Estimates for ideal, clean interfaces

1. Li$_{3}$Sb(110) grown on OsAl$_{2}$(001): surrogate r2SCAN+rVV10 work of separation 1.4 J/m²
2. P63/mmc Ti3Al(20-21) on Pm-3m BaZrO3(110): surrogate r2SCAN+rVV10 (remark: this method failed a lab check: work of separation) work of separation 2.1 J/m²
3. hexagonal Co(0001) grown on VB(010): surrogate r2SCAN+rVV10 work of separation 6 J/m²
4. FeSi(100) grown on TiPtGe(100): surrogate r2SCAN+rVV10 work of separation 3.6 J/m²
5. TiO$_{2}$(001) (anatase structure) with a CuZn(110) overlayer: surrogate r2SCAN+rVV10 (remark: this method failed a lab check: a work of adhesion's change between two substrates) work of separation 0.8 J/m²
6. Pmn21 WTe2(001) on Pm-3m TmAu(110): surrogate r2SCAN+rVV10 work of separation 1.3 J/m²
7. MoP(10$\bar{1}$0) grown on cubic NbN(100): surrogate r2SCAN+rVV10 work of separation 3.1 J/m²
8. Pd(100) grown on RbI(100): surrogate r2SCAN+rVV10 (remark: this method failed a lab check: work of separation) work of separation 0.7 J/m²
9. P4/nmm ThOTe(001) on I-4 Cu2ZnGeTe4(001): surrogate r2SCAN+rVV10 work of separation 0.5 J/m²
10. NiAl(110) on Mo2C(101) (ζ-Fe2N structure): surrogate r2SCAN+rVV10 (remark: this method has passed no lab check, and failed one on pairs that react) work of separation 3.2 J/m²
11. P63/mmc Ti3SiC2(0001) on P63/mcm Ta5N6(0001): surrogate r2SCAN+rVV10 work of separation 3.3 J/m²
12. Sr$_{3}$SnO(100) grown on Cs$_{2}$S(100): surrogate r2SCAN+rVV10 (remark: this method failed a lab check: work of separation) work of separation 0.5 J/m²
13. PaN(100) grown on Gd$_{2}$Ti$_{2}$O$_{7}$(110): surrogate r2SCAN+rVV10 (remark: this method failed a lab check: work of separation) work of separation 2.1 J/m²
14. RuB$_{2}$(110) grown on Ba$_{3}$As$_{14}$(010): surrogate r2SCAN+rVV10 (remark: this method failed a lab check: work of separation) work of separation 1.2 J/m²
15. I4/m Nb4N5(001) on Pm-3m PaIr3(111): surrogate r2SCAN+rVV10 work of separation 2.7 J/m²
16. HfSi$_{2}$(010) grown on PtF$_{4}$(010): surrogate r2SCAN+rVV10 (remark: this method failed a lab check: work of separation) work of separation 5.3 J/m²
17. hexagonal NbN(10$\bar{1}$1) grown on Cu$_{2}$GeTe$_{3}$(121): surrogate r2SCAN+rVV10 work of separation 2.4 J/m²
18. P63/mmc Hf(10-10) on R-3m CsICl2(12-32): surrogate r2SCAN+rVV10 (remark: this method failed a lab check: work of separation) work of separation 2.5 J/m²
19. WC(10$\bar{1}$1) grown on Sr$_{3}$SnO(100): surrogate r2SCAN+rVV10 work of separation 2 J/m²
20. YPt$_{3}$(100) grown on SrNbO$_{3}$(010): surrogate r2SCAN+rVV10 work of separation 3.1 J/m²
21. Pd(111) grown on TaB$_{2}$(10$\bar{1}$1): surrogate r2SCAN+rVV10 work of separation 3.8 J/m²
22. Pt$_{2}$Si$_{3}$(0001) grown on La$_{3}$TaO$_{7}$(110): surrogate r2SCAN+rVV10 (remark: this method failed a lab check: work of separation) work of separation 1.9 J/m²
23. Y$_{4}$C$_{5}$(010) grown on Y$_{2}$C(0001): surrogate r2SCAN+rVV10 work of separation 2.8 J/m²
24. LuMg(100) grown on Al$_{2}$Ge$_{2}$O$_{7}$(100): surrogate r2SCAN+rVV10 (remark: this method failed a lab check: work of separation) work of separation 4.1 J/m²